{"compound": "Au2Ag2ZrMg2Re", "space_group": "P-4m2", "method": "ML-DFT-r2SCAN", "highest plasma frequency [eV]": 4.7}
{"compound": "Sc5NiBi2", "space_group": "Pbam", "method": "ML-DFT-r2SCAN", "highest plasma frequency [eV]": 2.0}
{"compound": "Pd3Ag5", "space_group": "P1", "method": "ML-DFT-r2SCAN", "highest plasma frequency [eV]": 5.9}
{"compound": "Fe6VTaSi5", "space_group": "R3m", "method": "ML-DFT-r2SCAN", "highest plasma frequency [eV]": 0.6}
{"compound": "Au3Ni2Y", "space_group": "P6/mmm", "method": "ML-DFT-r2SCAN", "highest plasma frequency [eV]": 4.2}
{"compound": "SnAl2Ba5", "space_group": "I4/mcm", "method": "ML-DFT-r2SCAN", "highest plasma frequency [eV]": 1.6}
{"compound": "La3Ti4Mn2Si6", "space_group": "P-1", "method": "ML-DFT-r2SCAN", "highest plasma frequency [eV]": 1.6}
{"compound": "Pt2MnBe", "space_group": "Pmmm", "method": "ML-DFT-r2SCAN", "highest plasma frequency [eV]": 5.5}